Learned estimates of DFT results for real and hypothetical materials (not first-principles results).

We ran ML-HSE on the (010) surface of C12H10Eu2N16 [P-1] (from the bulk band edges) and found that its ionization energy is 7.17 eV.

We ran ML-r²SCAN on Sc3Nb5(001) [P4/mmm] and found that its surface formation energy is 1.08 J/m².

We ran ML-r2SCAN+rVV10 on a learned potential's paths on Te diffusing interstitially in MgCdZn2Te4 [I-42m] (path: the easiest) and found that its activation energy for migration is 0.18 eV.

When Na2SrTmFe12O21 [P-1] is calculated with ML-r2SCAN+U, the E_f is -1.96 eV per atom.

We ran ML-r2SCAN+rVV10 with HSE06 band edges on an Ir (111) coating on bixbyite-structured In2O3 (110) and found that its electron barrier height is 0.13 eV.

When a dilute Al solute in Hf [P63/mmc] is calculated with ML-r²SCAN, the E_sol relative to the pure solute element is -0.63 eV.

We ran ML-r²SCAN on RaInAsO5 [P31] and found that its high-frequency dielectric constant ε_∞ (r2SCAN) is 3.27.

We ran ML-r²SCAN on amorphous HfSiO4 with a PbTl overlayer, with 7 interfacial O atoms per nm² (remark: a learned potential made the glass; this method failed a lab check) and found that its effective metal work function is 4.93 eV.

We ran ML-r²SCAN on Ti2ZrAs(113) [Cmcm] and found that its work function is 3.87 eV.

When a neutral vacancy on the Ho sublattice in HoCo3S6 [P21/m] (Ho-rich) is calculated with ML-r2SCAN+rVV10, the E_f is 6.77 eV.

When Sr6ScAl19Ge2Pt10(11-21) [P-62m] is calculated with an ML model of the study of adsorption in HSE06 (starting from r2SCAN's structures), the ΔE_H* (HSE06) is -0.63 eV.

We ran ML-r2SCAN with HSE06 band edges on Sb on Se's site in LiGeSe2 [P-1] (in the growth that favours it most) (remark: further charges may be stable) and found that its defect formation energy E^f for a mid-gap Fermi level is 1.09 eV.

When the (001) surface of WMn2 [Fmmm] is calculated with an ML model of the study of adsorption in HSE06+D4 (starting from r2SCAN's structures), the ΔE_ads(OH) at the HSE06-D4 level is -1.38 eV.

We ran ML-r2SCAN+rVV10 on Cu2CdGeTe4 [I-4] and found that its average LTC at 300 K excluding isotope scattering, from r2SCAN Boltzmann transport calculations is 5.0 W m-1 K-1.

When Ag5Cu2F12 [P1] is calculated with ML-HSE, the estimated energy band gap is 1.13 eV.

When KCrVBr6 [P-31c] is calculated with ML-r2SCAN+U, the electron effective mass m* is 9.2 mₑ.